# A fitted model's guesses for possibly hypothetical materials

ML-HSE06 + SOC run on Ga₀.₁₂₅In₀.₈₇₅As–MgSe heterointerface grown on GaP(001) finished: predicted band gap of In₀.₈₇₅Ga₀.₁₂₅As = 0.389 eV
ML-HSE06 + SOC run on Ge/Si0.5Ge0.5 on Si0.75Ge0.25(001) finished: predicted band gap of Ge = 0.56 eV
ML-HSE06 + SOC run on In₀.₂₅Ga₀.₇₅As₀.₆₈₇₅Sb₀.₃₁₂₅–Ga₀.₁₂₅In₀.₈₇₅As heterointerface grown on Ge(110) finished: predicted band gap of In₀.₂₅Ga₀.₇₅As₀.₆₈₇₅Sb₀.₃₁₂₅ = 0.57 eV
ML-HSE06 + SOC run on In0.25Ga0.75As0.8125P0.1875/GaP on GaAs(001) finished: predicted band gap of In₀.₂₅Ga₀.₇₅As₀.₈₁₂₅P₀.₁₈₇₅ = 1.17 eV